Estimates, from a fitted model

Columns: ML-estimated bulk modulus [GPa]; ML-estimated heat conductivity [W/m·K]; ML-estimated indentation hardness [HV]
HfC0.9409Pd0.0291 (Fm-3m) is 242, 32, 2916
Gd₂SrY₂O₇ is 130, 1.5, 781
orthorhombic GeMnO₄ (Cmcm, No. 63) is 91, 11, 1239
cerium(IV) germanate is 171, 8.0, 966
KBi₁₂ is 34.9, 5.8, 59
Zr₄InN₃ is 190, 10, 315
Sr₂La₂CuTeO₉ is 118, 1.9, 696
hexagonal Cr(ClO₃)₃ (P6₃, No. 173) is 13.3, 1.9, 139
Na₀.₄₇₅Li₀.₀₂₅CoO₂ is 90, 6.0, 636
CrAu₂ is 134, 31, 183
Mn₂SnN₄ is 143, 11, 940
Ag₂Ni is 122, 130, 197
AlFe₆SiC₄ is 209, 8, 902
Pb₃MgP₂O₉ is 69, 1.5, 387
Ga2BeO4 is 210, 13, 1575
Ba0.76Y0.24FePb2.833 is 47.2, 3.2, 207
Y₂RhIn₈ is 69, 38, 175
NaFeS3Cl4O6 is 18.5, 1.7, 178
Mg₀.₉₅Hg₀.₀₅Te is 38.9, 3.1, 107
HoNO₄ is 90, 3.6, 245
LiAl₃Si₃O₁₁ is 106, 3.9, 1019
Ga₀.₀₂₇In₀.₅₁₂₁Nb₃Te₄ is 74, 1.5, 335
CoN₄PbTi₆ is 193, 12, 841
HoCu₄.₆₄Ga₇.₃₆ is 104, 30, 680
cubic zinc hydride (Fm3̄m, No. 225) is 33.6, 5.1, 191
TaCl₂S is 27.2, 3.8, 219
La0.2Ca0.8MnO3 is 182, 3.1, 1129
TiAs₂S₇ is 17.6, 1.5, 125
DyVS₄ is 60, 2.3, 307
NbO₃ is 108, 4.0, 792
CeRh₂P₂ is 147, 5.1, 696
Ag₀.₀₄Cu₁.₇₄Se is 78, 1.3, 97